1. Ca₄LaO(BO₃)₃ (Cm), Ca and La on each other's sites, charge: 0: ML-r²SCAN antisite pair formation energy (nearby sites) 0.40 eV
2. TiBe12 (I4/mmm), Ti and Be on each other's sites, charge: 0: ML-r²SCAN antisite pair formation energy (nearby sites) 3.29 eV
3. AuAsS₄ (P-1), As and S on each other's sites, charge: 0: ML-r²SCAN+rVV10 antisite pair formation energy (nearby sites) 2.20 eV
4. SrGaAl₂ (Cmcm), Al and Ga on each other's sites, charge: 0: ML-r²SCAN antisite pair formation energy (nearby sites) 0.19 eV
5. Zn₃Si₂Ag₆SnSe₃S₉ (Cm), Ag and Zn on each other's sites, charge: 0: ML-r²SCAN antisite pair formation energy (nearby sites) 0.13 eV
6. K₂Sn₂O₃ (R32), K and Sn on each other's sites, charge: 0: ML-r²SCAN+U antisite pair formation energy (nearby sites) 2.11 eV
7. V₂GeP (P6₃/mmc), Ge and V on each other's sites, charge: 0: ML-r²SCAN antisite pair formation energy (nearby sites) 3.97 eV
8. Al₃BC (P6₃/mmc), C and B on each other's sites, charge: 0: ML-r²SCAN antisite pair formation energy (nearby sites) 0.09 eV
9. CrFe4Ga (Imma), Fe and Ga on each other's sites, charge: 0: ML-r²SCAN antisite pair formation energy (nearby sites) -0.03 eV
10. ZrMoSi (P4/nmm), Mo and Zr on each other's sites, charge: 0: ML-r²SCAN antisite pair formation energy (nearby sites) 1.80 eV
11. BaCu₅Al₂ (Immm), Cu and Al on each other's sites, charge: 0: ML-r²SCAN antisite pair formation energy (nearby sites) 0.15 eV
12. CuNbWO₆ (Imm2), W and Nb on each other's sites, charge: 0: ML-r²SCAN+U antisite pair formation energy (nearby sites) -0.19 eV